Estimated by a model fitted to DFT

Formula  System  Functional  Result
polar orthorhombic HfO2  substitutional Na on the Hf site with the Zr-on-Hf substitution as its nearest neighbour  surrogate HSE06  neutral-state association energy 0.03 eV
4H-silicon carbide  vanadium substituting for Si adjacent to In substituting for Si  ML-HSE06  E<sub>bind</sub> for neutral defects (positive if bound) 1.43 eV